Rough figures, taken from calculations and perturbed at random

{"formula": "TiO2", "case": "Ti-site Ta with an adjacent Ti vacancy, q = -3, anatase", "xc": "approximate r2SCAN", "remark": "The r2SCAN search in 96 sites also met a path whose top is at only about 2.3 eV", "long-range migration barrier (along [1 0 0]) [eV]": 3.06}
{"formula": "rhombohedral LiTaO3", "case": "interstitial Pd atoms in the +2 charge state, unpaired electrons: 2", "xc": "approximate r2SCAN", "remark": "If the spin changes on the way, to 0 unpaired electrons, the barrier in r2SCAN could be as low as 1.75 eV; If the spin changes on the way, to 0 unpaired electrons, the barrier in HSE06 could be as low as 1.71 eV", "migration barrier (in all three dimensions) [eV]": 2.43}
{"formula": "ZnS", "sg": "F-43m", "case": "interstitial H, q = -1, zinc-blende", "xc": "approximate HSE06", "migration barrier (in all three dimensions) [eV]": 1.19}
{"formula": "wurtzite AlN", "case": "Ru atom at an interstitial site in charge state +2", "xc": "approximate HSE06", "energy barrier for diffusion (excluding formation) (within the (0 0 1) plane) [eV]": 3.54}
{"formula": "Si3N4", "sg": "P63/m", "case": "Ga migration by the interstitial mechanism, β-phase, charge +1", "xc": "approximate HSE06", "migration enthalpy (along [0 0 1]) [eV]": 0.1}
{"formula": "WS2", "sg": "P63/mmc", "case": "interstitial Mo atom with charge 0, bulk 2H", "xc": "approximate r2SCAN", "remark": "r2SCAN's barrier changed by -0.24 eV from the smaller supercell to the larger, so it may not be converged in the cell's size; In r2SCAN, at the lowest form or the saddle, the supercell's whole layers have slid past each other by 0.3 Å, which one atom in a real crystal can't cause, so the real barrier may differ", "long-range migration barrier (within the (0 0 1) plane) [eV]": 0.1}
{"formula": "4H-SiC", "case": "P_i, q = +3", "xc": "approximate r2SCAN", "activation energy for migration (within the (0 0 1) plane) [eV]": 1.17}
{"formula": "C", "case": "Ga on the C site paired with a C vacancy with charge -2, diamond-cubic, unpaired electrons: 1", "xc": "approximate HSE06", "remark": "r2SCAN's barrier changed by -0.39 eV from the smaller supercell to the larger, so it may not be converged in the cell's size", "activation energy for migration (in all three dimensions) [eV]": 8.29}
{"formula": "Y2O3", "case": "N_O–V_O pair carrying total charge -1, bixbyite", "xc": "approximate r2SCAN", "remark": "At the highest saddle the closed shell isn't the lowest electronic state", "long-range migration barrier (in all three dimensions) [eV]": 2.64}
{"formula": "GaSb", "sg": "F-43m", "case": "0 state of Pt in interstitial configuration, zinc-blende", "xc": "approximate r2SCAN", "migration barrier (in all three dimensions) [eV]": 0.71}
{"formula": "MgO", "case": "interstitial S atoms, q = +2, rock-salt", "xc": "approximate r2SCAN", "long-range migration barrier (within the (1 1 1) plane) [eV]": 0.47}
{"formula": "GeO2", "sg": "P42/mnm", "case": "Sn interstitial, q = +2, rutile", "xc": "approximate r2SCAN", "remark": "r2SCAN's barrier changed by -0.31 eV from the smaller supercell to the larger, so it may not be converged in the cell's size; In r2SCAN, at the highest saddle, a mostly filled level lies 0.25 eV above the host's conduction edge, so with that method's gap the defect may not hold this charge there", "migration barrier (within the (0 0 1) plane) [eV]": 3.25}
{"formula": "Ga2O3", "sg": "C2/m", "case": "Si_Ga + V_Ga complex carrying total charge -2, β-phase", "xc": "approximate HSE06", "remark": "r2SCAN's barrier changed by +0.40 eV from the smaller supercell to the larger, so it may not be converged in the cell's size", "migration barrier (within the (1 0 0) plane) [eV]": 3.24}
{"formula": "silicon", "case": "Ta interstitial [+1], unpaired electrons: 2", "xc": "approximate r2SCAN", "kinetic barrier to long-range diffusion (in all three dimensions) [eV]": 2.11}
{"formula": "Cu2O", "sg": "Pn-3m", "case": "Cl_int(-1), cuprite", "xc": "approximate r2SCAN", "remark": "The lowest form's or the saddle's largest moves, in the smaller cell and then in HSE06, add up to over 0.8 Å, so HSE06's value is less sure", "long-range migration barrier (in all three dimensions) [eV]": 0.27}
{"formula": "zinc-blende InP", "case": "Hf interstitial [+4]", "xc": "approximate HSE06", "hopping barrier for long-range diffusion (in all three dimensions) [eV]": 2.34}